# ML estimates for known or invented materials (not first-principles results)

[ML-PBEsol] CrMn2MoPt4 (space group No. 8): enthalpy of formation = -0.22 eV/atom
[ML-r2SCAN with HSE06 band edges] MgBe3O4 (space group Cm), Cl on O's site (remark: further charges may be stable): acceptor ionization energy (-/0) = 6.62 eV
[ML-r2SCAN0] Lu2O13Pb4Ti3 (space group No. 190) (remark: without LO-TO splitting): top zone-centre optical mode = 850 cm-1
[ML-r2SCAN+rVV10] CeBiNSe2 (space group P4/nmm), (001) surface: VBM depth below vacuum = 5.20 eV